Surrogate-model predictions

- crystalline InGaZnO4, with Ga and Zn ordered in rows, F_O-Zr_Zn pair: ML-estimated HSE06 binding energy with pair and constituents neutral -0.66 eV
- wurtzite AlN [P63mc], complex of an Al_N substitution and magnesium at an aluminum site: surrogate HSE06 binding energy (positive if they attract) (Fermi level at the conduction band's bottom) -1.16 eV
- zinc-blende InP [F-43m], carbon in place of one phosphorus atom paired with lutetium on the indium site: ML-estimated HSE06 E_B (neutral) 0.11 eV
- α-Al2O3, O_Al-Se_O complex: ML-predicted HSE06 stabilization energy of the pair in O_Al(-1) + Se_O(0) → O_Al–Se_O(-1) 2.62 eV
- rutile TiO2 [P42/mnm], C on O's site next to interstitial N: ML-estimated HSE06 (remark: shallow levels aren't counted) position of the +1/-1 level above the VBM 2.81 eV
- β-Ga2O3, extra, interstitial C atom paired with a Ga interstitial: ML-estimated HSE06 (remark: shallow levels aren't counted) thermodynamic +3/+1 level above the valence band 3.37 eV
- wurtzite GaN, complex of tin substituting for gallium and a lithium atom at an interstitial site: surrogate HSE06 E_B (neutral) -0.13 eV
- wurtzite ZnO, Ga atom occupying a Zn site paired with a Mo atom occupying a Zn site: estimated HSE06 binding energy (Fermi level at the conduction band's bottom) -0.26 eV
- Si [Fd-3m], interstitial Ti diffusion, diamond-cubic, charge +2: surrogate HSE06 kinetic barrier to long-range diffusion 1.54 eV
- α-quartz GeO2, P substituting for O and Ca substituting for Ge on neighbouring sites: surrogate HSE06 fixed-charge binding energy (q = -3) -0.91 eV
- monoclinic ZrO2, nearest-neighbor pair of a Ge_Zr substitution and a Be atom occupying a Zr site: surrogate HSE06 (remark: shallow levels aren't counted) location of ε(+1/0) above the valence band edge 0.77 eV
- monoclinic HfO2, Cd on the Hf sublattice immediately neighbouring a single K atom replacing Hf: surrogate HSE06 pair binding energy at total charge -3 0.77 eV
- SiC [F-43m], Fe migration by the interstitial mechanism, 3C, charge +1: ML-estimated HSE06 rate-limiting migration barrier 2.28 eV
- diamond-cubic Ge, Te substituting for Ge beside As on the Ge site: surrogate HSE06 complex binding energy with E_F at the valence band's top -0.86 eV
- low quartz (SiO2), complex of a lithium interstitial and an oxygen atom at an interstitial site: ML-estimated HSE06 (remark: shallow levels aren't counted) transition level above valence band (0/-1) 3.18 eV
- tetragonal SrTiO3 [I4/mcm], first-neighbour pair formed by an empty Ti lattice site and substitutional Te on the O site: ML-predicted HSE06 binding energy (positive if they attract) (between neutral defects) 0.95 eV
- β-Si3N4, Sb_i^+1: estimated HSE06 migration energy 0.1 eV
- hexagonal BN, substitutional F on the N sublattice beside B in place of one N atom: surrogate HSE06 defect-pair binding energy for B_N(0) + F_N(+1) → B_N–F_N(+1) 2 eV
- bixbyite Sc2O3, nearest-neighbor pair of C at an O site and B at a Sc site: surrogate HSE06 binding energy (positive if they attract) (between neutral defects) 1.97 eV
- rock-salt MgO, nearest-neighbour pair of substitutional Sc on the Mg site and an interstitial Fe atom: estimated HSE06 equilibrium binding energy at mid-gap -0.44 eV
- rhombohedral LaAlO3, oxygen vacancy beside phosphorus substituting for lanthanum: ML-predicted HSE06 binding energy (positive if they attract) (between neutral defects) 0.88 eV
- zinc-blende AlAs, La interstitial carrying total charge +3: surrogate r2SCAN migration barrier 1.51 eV
- ceria (CeO2), nearest-neighbour pair of Be occupying one Ce site and an empty O lattice site: ML-predicted HSE06 (remark: shallow levels aren't counted) (0/-1) level measured from the valence band maximum 3.15 eV
- C [Fd-3m], Al on C's site next to vanadium (V, which isn't a vacancy) on C's site: estimated HSE06 (remark: shallow levels aren't counted) ε(+/0) − Ev 1.21 eV